A fitted model's guesses (not simulated directly)

When Ba₂Cu₄Zn₅ [C2/m] is calculated with ML-r2SCAN, the Im ε_inter at ħω = 0.5 eV is 90.
When VFeBi28Sb14Te11O7 [P4/nmm] is calculated with ML-r2SCAN+rVV10, the Im ε_inter at ħω = 0.5 eV is 26.1.
When YbSi₄Ta₈ [I4/mmm] is calculated with ML-r2SCAN, the Im ε_inter at ħω = 0.5 eV is 82.
We ran ML-r2SCAN on Sr₂RhCo₃As₄ [P-4m2] and found that its Im ε_inter at ħω = 0.5 eV is 47.
We ran ML-r2SCAN on Sm₂Cu₂In [P4/mbm] and found that its Im ε_inter at ħω = 0.5 eV is 60.
When SiNiSn4Au2 [Cmcm] is calculated with ML-r2SCAN+rVV10, the Im ε_inter at ħω = 0.5 eV is 92.
We ran ML-r2SCAN on ScTi₂S₄ [C2/m] and found that its Im ε_inter at ħω = 0.5 eV is 22.9.
When CaSc₁₀ZnS₁₂ [P-6m2] is calculated with ML-r2SCAN, the Im ε_inter at ħω = 0.5 eV is 50.
We ran ML-r2SCAN+rVV10 on Sb₉PtW₂S₃ [Ima2] and found that its Im ε_inter at ħω = 0.5 eV is 18.5.
We ran ML-r2SCAN on Cd3Cr2P4 [C2/m] and found that its Im ε_inter at ħω = 0.5 eV is 19.4.
We ran ML-r2SCAN on TiSi2Ge4W2 [C222] and found that its Im ε_inter at ħω = 0.5 eV is 23.7.
We ran ML-r2SCAN on Ta₇Ti₆Mn₆Cu [C2/m] and found that its Im ε_inter at ħω = 0.5 eV is 83.
When LaRh₅P₂ [Immm] is calculated with ML-r2SCAN, the Im ε_inter at ħω = 0.5 eV is 45.5.
We ran ML-r2SCAN on ScAl₂Ge₂ [Pm] and found that its Im ε_inter at ħω = 0.5 eV is 32.7.
We ran ML-r2SCAN on ScRh₂Si₃ [Cmcm] and found that its Im ε_inter at ħω = 0.5 eV is 39.9.
We ran ML-r2SCAN+rVV10 on Er3PtS2 [I41/a] and found that its Im ε_inter at ħω = 0.5 eV is 53.
We ran ML-r2SCAN on N₂Cu₃InAl₄ [P-4m2] and found that its Im ε_inter at ħω = 0.5 eV is 33.5.
We ran ML-r2SCAN on PtPd3 [C2/m] and found that its Im ε_inter at ħω = 0.5 eV is 120.
When Y₂Sc₂BiP [I4mm] is calculated with ML-r2SCAN, the Im ε_inter at ħω = 0.5 eV is 36.4.
When CaCrCe₂ [Pmc2₁] is calculated with ML-r2SCAN, the Im ε_inter at ħω = 0.5 eV is 66.
When MnNiLi2 [P4/mmm] is calculated with ML-r2SCAN, the Im ε_inter at ħω = 0.5 eV is 30.9.
When Rh₃PdIn₂ [P4/mmm] is calculated with ML-r2SCAN, the Im ε_inter at ħω = 0.5 eV is 61.
When SrPt [Imma] is calculated with ML-r2SCAN, the Im ε_inter at ħω = 0.5 eV is 26.2.
When ErRh₃Si₂ [P6₃/mmc] is calculated with ML-r2SCAN, the Im ε_inter at ħω = 0.5 eV is 35.8.
We ran ML-r2SCAN on CaCo₁₂B₆ [R-3m] and found that its Im ε_inter at ħω = 0.5 eV is 74.
When U₂NiGa₂ [C2/m] is calculated with ML-r2SCAN, the Im ε_inter at ħω = 0.5 eV is 67.
When HfY₂N₃ [Immm] is calculated with ML-r2SCAN, the Im ε_inter at ħω = 0.5 eV is 3.39.
When Mg₁₂Pd₅In [C2/m] is calculated with ML-r2SCAN, the Im ε_inter at ħω = 0.5 eV is 109.
We ran ML-r2SCAN+rVV10 on Cu₂SiSbSe₆ [I-4] and found that its Im ε_inter at ħω = 0.5 eV is 8.8.
We ran ML-r2SCAN+rVV10 on PdSnTe₂ [I-42d] and found that its Im ε_inter at ħω = 0.5 eV is 20.4.
We ran ML-r2SCAN on Ba2YGa2Co3Pd9 [P63/mmc] and found that its Im ε_inter at ħω = 0.5 eV is 59.
When HfAuRuGe [F-43m] is calculated with ML-r2SCAN, the Im ε_inter at ħω = 0.5 eV is 31.3.